Estimates, from a fitted model

For each compound: ML-estimated highest phonon frequency [cm⁻¹]; ML-estimated volume per atom [Å³ per atom]; ML-estimated formation enthalpy [eV/at.]; ML-estimated Debye temperature [kelvin]
Ni2W3O8 is 802 10.6 -1.75 369
Ba0.2Ca0.8ZrO3 is 782 13.3 -3.68 580
NaSb(GeO3)2 [C2/c] is 890 13.7 -1.82 354
SiBi is 424 28 0.04 169
Ba3Sb2(GeO4)4 is 894 14.9 -2.31 369
Ag3SbP2 is 322 21 0.00 182
Ti0.66V0.34S is 387 14.8 -1.38 502
Ca0.33V1.6Ti0.4O5 is 1009 14.3 -2.64 424
K2Ca(RuO3)2 is 717 14.0 -1.80 365
Rb4CuSiO5H is 1714 18.1 -1.92 234
Ti0.99Mn0.01Te is 254 21 -0.76 288
NbGeAs is 297 16.8 -0.56 423
La3YB4O12 is 1292 12.2 -3.42 472
Pb0.99Ge0.01S is 66.3 26 -0.51 189
Sr3CaTa2O9 is 848 14.0 -3.35 428
NiLu2O4 is 718 11.8 -3.04 359